Approximate values from a learned model for known or invented materials (not simulated directly).

Within ML-r2SCAN+U, BaNiPb3S3O3 (space group P21) is found to have a mh of 1.86 mₑ. Within ML-r2SCAN meta-GGA, Mg2TaGaBi6O15 (space group Cc) is found to have a mh of 4.6 mₑ. Within ML-r2SCAN+rVV10, C10H4S4 (space group C2221) is found to have a mh of 4.6 mₑ. Co2As2O5 (space group Pccn) was studied in ML-r2SCAN+U, where its mh equals 5.2 mₑ. C8Rb4F4N2O4 (space group C2/c) was studied in ML-r2SCAN+rVV10, where its mh equals 12.7 mₑ. Within ML-r2SCAN meta-GGA, Sr6Y3Cu9Pb8C4O36 (space group P2221) is found to have a mh of 1.71 mₑ. H27C25Br2N5O2 (space group P-31m) was studied in ML-r2SCAN meta-GGA, where its mh equals 8.7 mₑ. wattersite (Hg5CrO6) was studied in ML-r2SCAN+U, where its mh equals 1.40 mₑ. C10H7BrN2O2 (space group P-1) was studied in ML-r2SCAN+rVV10, where its mh equals 6.6 mₑ. Within ML-r2SCAN meta-GGA, GaSiSe (space group R-3m) is found to have a mh of 0.34 mₑ. Cs2La4Cu4S9 (space group C2/m) was studied in ML-r2SCAN meta-GGA, where its mh equals 2.03 mₑ. Within ML-r2SCAN+rVV10, Ba4As2HCl (space group P2/m) is found to have a mh of 3.13 mₑ. Within ML-r2SCAN+rVV10, averaged at 300 K, CdSc2NF5 (space group Pmn21) is found to have a direction-averaged hole mass of 3.16 mₑ. RbInAs (space group Pnnm) was studied in ML-r2SCAN+rVV10, where its mh equals 0.78 mₑ. LiTlPuBr6 (space group P-31c) was studied in ML-r2SCAN+rVV10, where its mh equals 1.28 mₑ. Within ML-r2SCAN meta-GGA, SrHo2CuO5 (space group Ima2) is found to have a mh of 2.26 mₑ. Within ML-r2SCAN+U, La2MnRhO6 (space group C2/m) is found to have a mh of 1.81 mₑ. CaPbTi2O6 (space group Amm2) was studied in ML-r2SCAN meta-GGA, where its mh equals 0.94 mₑ. Within ML-r2SCAN+rVV10, Y2PoS2 (space group Immm) is found to have a mh of 0.51 mₑ. C21H12F3NO3 (space group P-1) was studied in ML-r2SCAN+rVV10, where its mh equals 10.2 mₑ. LuSc3O6 (space group Ia-3) was studied in ML-r2SCAN meta-GGA, where its mh equals 3.00 mₑ. Sr6CoN5 (space group P63/mcm) was studied in ML-r2SCAN meta-GGA, where its mh equals 7.7 mₑ. Within ML-r2SCAN+rVV10, Tl2LaNpSe4 (space group P2/m) is found to have a mh of 0.83 mₑ. Mg2SrTe3 (space group P-3m1) was studied in ML-r2SCAN+rVV10, where its mh equals 0.62 mₑ. C4H8Br4O2Sn (space group Pbcn) was studied in ML-r2SCAN+rVV10, where its mh equals 3.9 mₑ. CH4LiO3P (space group P21/c) was studied in ML-r2SCAN+rVV10, where its mh equals 11.0 mₑ. Within ML-r2SCAN meta-GGA, RbScGe(CN2)4 (space group I-4) is found to have a mh of 4.6 mₑ. Within ML-r2SCAN meta-GGA, Li3PdO4·3H2O (space group R3) is found to have a mh of 8.3 mₑ. Within ML-r2SCAN meta-GGA, Ba3Ho2O6 (space group I4/mmm) is found to have a mh of 1.68 mₑ. Within ML-r2SCAN meta-GGA, Rb3B6H12Se4Br (space group P63mc) is found to have a mh of 12.3 mₑ. MgSi4C12O32 (space group R-3) was studied in ML-r2SCAN+rVV10, averaged at 300 K, where its direction-averaged hole mass equals 12.0 mₑ. AgAuBr2Cl2 (space group C2/c) was studied in ML-r2SCAN+rVV10, where its mh equals 2.02 mₑ.